ML-r2SCAN+rVV10 with HSE06 band edges gives the orthorhombic bismuth vanadate (010)/calcium chromate (101) heterojunction a valence offset (film less substrate) of 0.18 eV.
an ML model of a dielectric-dependent hybrid + SOC gives the potassium niobate/Sr0.5Pb0.5ZrO3 heterojunction on SrZrO3(001) (remark: this method failed a lab check) a hole barrier from the first layer into the second of -0.51 eV.
ML-r2SCAN with HSE06 band edges predicts that the TaPd2/Ga2AsP (110) metal-semiconductor junction (remark: this method failed a lab check) has an electron barrier of 1.04 eV.
ML-r2SCAN+rVV10 with HSE06 band edges gives the Ag2GeS3 (100)/ruthenium ditelluride (100) heterojunction a valence offset (film less substrate) of -0.17 eV.
ML-r2SCAN+rVV10 with HSE06 band edges predicts that the cobalt (0001)–lithium oxide (111) interface has an electron barrier of 5.21 eV.
ML-r2SCAN+rVV10 gives amorphous Sb33Ge31P21Te15 (remark: a learned potential made the glass) a Young's modulus of 38.9 GPa.
ML-r2SCAN+rVV10 predicts that aluminum (100)/CZTSe (100) (remark: this method failed a lab check) has a work of separation of 1.19 J/m².
ML-r2SCAN with HSE06 band edges gives interstitial Sn in orthorhombic Ba4SnS5 [#33] (remark: further charges may be stable) a transition level above valence band (+1/0) of 1.39 eV.